| Compound | Space group | Theory | Cohesive energy per atom [eV/atom] |
|---|---|---|---|
| Ni7 Ti6 | I4/mmm | ML-r2SCAN meta-GGA | 5.0 |